These calculated values have been blurred a little, so none is exact.

Approximate r2SCAN predicts the E(solute at interface) − E(solute in bulk Al0.25Ga0.75As) for Bi replacing As at the interface between Al0.25Ga0.75As and the GaAs(001) substrate (1.56×10¹⁴ cm⁻²) to be -0.08 eV.
For Sb in place of P at the interface of In0.5Al0.5P on In0.5Ga0.5P(001) (0.78×10¹⁴ per cm²), the approximate r2SCAN E(solute at interface) − E(solute in bulk In0.5Al0.5P) is -0.2 eV.
For the Si0.75Ge0.25/Si(110) interface containing F interstitials (0.6×10¹⁴ cm⁻²) (remark: the alloy is an ordered stand-in), the E(solute at interface) − E(solute in bulk Si0.75Ge0.25) expected from approximate r2SCAN is 0.1 eV.
Method: approximate HSE06; property: E(solute at interface) − E(solute in bulk AlAs); structure: B replacing Al or Ga at the interface of AlAs grown on GaAs(001) (1.56×10¹⁴ cm⁻²); value: about -0.16 eV.
Applied to H_i at the Ge/Si0.25Ge0.75(001) heterointerface (1.59×10¹⁴ cm⁻²) (remark: the alloy is an ordered stand-in), approximate r2SCAN gives the E(solute at interface) − E(solute in bulk Si0.25Ge0.75) as 0.02 eV.
Within approximate r2SCAN, the E(solute at interface) − E(solute in bulk In0.5Ga0.5As) for Sn replacing Ga or In at the interface of In0.5Ga0.5As grown on InP(001) (0.72×10¹⁴ cm⁻²) comes to about 0.11 eV.
